Estimates, from a fitted model

Columns: ML-estimated band gap [electron-volts]; ML-estimated ΔH_f [eV/atom]; ML-estimated thermal conductivity [W/(m K)]; ML-estimated Debye temperature Θ_D [K]
NbP<sub>4</sub>Rb<sub>7</sub> is 1.50, -0.56, 0.76, 158
Mg<sub>3</sub>Cr<sub>2</sub>Si<sub>2.94</sub>Ti<sub>0.06</sub>O<sub>12</sub> is 3.62, -3.0, 4.4, 749
Cd<sub>3</sub>As<sub>1.36</sub>P<sub>0.64</sub> is 0.19, -0.17, 1.6, 194
In<sub>2</sub>Te<sub>2.68</sub>O<sub>0.32</sub> is 0.97, -0.50, 0.78, 152
AlSr<sub>5</sub>CI<sub>1.86</sub>Br<sub>1.14</sub>N<sub>2</sub> is 1.86, -1.4, 0.9, 228
CuGa<sub>0.59</sub>In<sub>0.41</sub>Te<sub>2</sub> is 1.15, -0.35, 3.7, 213
LaNaOS is 4.03, -2.6, 3.1, 325
K<sub>0.95</sub>Na<sub>0.05</sub>Ti<sub>2</sub>BiO<sub>6</sub> is 3.33, -2.6, 1.8, 414
Ca<sub>4</sub>PtS<sub>9</sub>Ge<sub>2</sub> is 2.06, -1.4, 1.1, 301
SrBe<sub>2</sub>P<sub>2</sub> (No. 164) is 1.71, -0.9, 9, 515
Ca<sub>0.9</sub>Ge<sub>0.1</sub>Se (No. 62) is 2.94, -2.0, 2.2, 301
FeTlAs<sub>3</sub>S<sub>6</sub> is 1.33, -0.32, 1.0, 202
Zn<sub>2</sub>NCl<sub>0.2</sub>Br<sub>0.8</sub> is 3.13, -0.67, 3.2, 293
Sb<sub>7</sub>Se<sub>10</sub> is 1.14, -0.26, 1.0, 177
In0.9Ga0.1As is 0.48, -0.30, 9, 248
GaN<sub>0.9997</sub>C<sub>0.0003</sub> is 3.37, -0.75, 180, 636
NaMg<sub>4</sub>Ta<sub>3</sub>H<sub>13</sub>Ru<sub>2</sub> is 2.03, -0.33, 3.4, 408
PtS<sub>1.9</sub>Se<sub>0.1</sub> is 0.89, -0.37, 34, 249
Ta<sub>0.54</sub>Hf<sub>0.5</sub>N<sub>0.46</sub>O<sub>1.5</sub> is 2.07, -2.9, 3.7, 430
Gd<sub>0.5</sub>Sm<sub>0.5</sub>N is 1.25, -1.8, 5.1, 427
BaSb is 0.49, -1.1, 1.4, 177
Er<sub>3</sub>Mg<sub>0.5</sub>Si<sub>0.8</sub>Ge<sub>0.2</sub>S<sub>7</sub> is 2.69, -1.9, 1.1, 304
NaSi<sub>3</sub>As<sub>2</sub>Se<sub>2</sub> is 1.81, -0.50, 3.7, 230
SnSb<sub>2</sub>O<sub>6</sub> is 2.75, -1.6, 6.3, 391